Estimates from a network trained on simulations for real and hypothetical materials (not first-principles results):

| formula | space group | system | functional | remark | result |
|---|---|---|---|---|---|
| Sc$_7$BiSe$_4$S$_8$ | P6$_3$cm, hexagonal | - | ML-DFT-r2SCAN | - | hole mass 0.8 m_e |
| kesterite-type Ag$_2$ZnGeSe$_4$ | - | Ni substituting for Zn (Ni$_\text{Zn}$) | ML-r2SCAN with HSE06 band edges | further charges may be stable | transition level above valence band (0/-1) 1.2 eV |